Surrogate-model predictions

Q: What does ML-HSE06 give for a nearest-neighbor pair of substitutional tellurium on the carbon sublattice and tin in place of one carbon atom in diamond (remark: shallow levels aren't counted)?
A: The location of ε(+2/+1) above the valence band edge is 2.53 eV.

Task: estimate the estimated HSE06 result for In at a site normally held by C and an interstitial Ni atom side by side in 4H-SiC (remark: shallow levels aren't counted).
Answer: ε(+2/+1) above the valence band maximum 0.46 eV

Q: What does ML-predicted HSE06 give for Fe on the Hf sublattice paired with substitutional S on the O site at nearest-neighbour distance in HfZrO4 [Pc] (an ordered alloy) (remark: shallow levels aren't counted)?
A: The ε(-2/-3) referenced to the valence band edge is 5.29 eV.

Q: What does surrogate HSE06 give for a single Li atom replacing Hf in the first coordination shell of substitutional Re on the Hf site in monoclinic HfO2 [P21/c] (remark: shallow levels aren't counted)?
A: The E(+2/0) − E_VBM is 0.97 eV.

Q: What does ML-predicted HSE06 give for a complex of one B atom in place of a host Si atom and K on the Si sublattice at nearest-neighbour separation in low quartz (SiO2) (remark: shallow levels aren't counted)?
A: The (+1/0) level measured from the valence band maximum is 1.09 eV.

Task: estimate the ML-estimated HSE06 result for Si on Al's site next to interstitial C in wurtzite AlN (remark: shallow levels aren't counted).
Answer: thermodynamic +1/0 level above the valence band 2.91 eV

Task: estimate the estimated HSE06 result for Zr in place of one La atom paired with a Ni_i interstitial in hexagonal La2O3 [P-3m1] (remark: shallow levels aren't counted).
Answer: location of ε(-2/-3) above the valence band edge 5.17 eV

Task: estimate the ML-estimated HSE06 result for one As atom in place of a host O atom adjacent to a single Ba atom replacing Si in sinoite (Si2N2O) (remark: shallow levels aren't counted).
Answer: ε(-1/-2) referenced to the valence band edge 3.93 eV

Task: estimate the ML-HSE06 result for a nearest-neighbor pair of the indium vacancy and calcium at an indium site in bixbyite In2O3 (remark: shallow levels aren't counted).
Answer: 0/-1 level, VBM-referenced 1.48 eV

Q: What does ML-HSE06 give for a complex of substitutional Fe on the Ga site and Hf on the Ga sublattice at nearest-neighbour separation in β-Ga2O3 [C2/m] (remark: shallow levels aren't counted)?
A: The transition level above valence band (+1/0) is 3.24 eV.

Task: estimate the ML-predicted HSE06 result for a Na_Si substitution paired with interstitial Na in zircon, ZrSiO4 (remark: shallow levels aren't counted).
Answer: (0/-1) level measured from the valence band maximum 2.04 eV

Task: estimate the surrogate HSE06 result for a missing oxygen atom next to a lithium interstitial in alpha-Al2O3 [R-3c] (remark: shallow levels aren't counted).
Answer: +3/+1 level relative to the VBM 3.01 eV